# Values estimated by a neural network for known or invented materials

formula & space group & system & theory & remark & result \\
\hline
Ca2Ir2Si & C2/c, monoclinic & - & ML-r2SCAN & - & energy of formation -0.80 eV/atom \\
Hf3MgSn2W3O18 & P21, monoclinic & - & ML-HSE06 & - & predicted band gap 2.82 eV \\
Ba2MgWO6 & Fm-3m, cubic & substitutional potassium impurity at the barium site & ML-HSE06 & further charges may be stable & transition level above valence band (0/-1) 0.52 eV \\
P63/mmc Nb2AlC(0001) on Cmc21 Si2N2O(110) & - & - & ML-r²SCAN+rVV10 with HSE06 band edges & this method failed a lab check & electron barrier 3.26 eV \\
Hf2CuAs & P63/mmc, hexagonal & (0001) surface plane & ML-r2SCAN & - & surface energy 1.82 J/m2 \\
KPbF6 & R-3 & - & ML-HSE06 & - & predicted band gap 3.66 eV \\
Sr3Sc2S6 & R-3c, rhombohedral & - & ML-r2SCAN & - & predicted band gap 2.26 eV \\
Al(111)–Li2CO3(001) interface & - & - & ML-r²SCAN+rVV10 & this method failed a lab check & work of separation 0.28 J/m² \\
NaInSeS & R3m, rhombohedral & - & ML-r²SCAN+rVV10 & - & hole mass 0.97 m_e \\
NiNb2O6 & C2/m, monoclinic & (001) surface plane & ML-r²SCAN+U & - & ionization energy 6.86 eV \\
ordered CaSi0.5Sn0.5Rh2 & Fd-3m, cubic & - & ML-r2SCAN & - & phonon-limited resistivity at 300 K 17.7 μΩ cm \\
interface of Ba0.5Sr0.5Sn0.5Ge0.5O3 with La0.5Y0.5Al0.75Ga0.25O3, pseudomorphic on LaAl0.75Sc0.25O3(001) & - & - & an ML model of a dielectric-dependent hybrid + spin-orbit coupling & this method failed a lab check & hole barrier from the first layer into the second -0.20 eV \\
LuPd12 & I4/mmm & - & ML-r2SCAN & - & plasma frequency 4.07 eV \\
BaCd2O6 & Cmcm, orthorhombic & (100) surface plane, from the bulk band edges & ML-HSE06 & - & ionization energy 5.41 eV \\
Na2Sr4CaPoO12 & P21, monoclinic & - & ML-r2SCAN & - & mean electron mass 1.24 m_e \\
CePt2Ge2 & P4/nmm & (001) surface & ML-RPBE & - & adsorption energy of Cl by RPBE -1.82 eV \\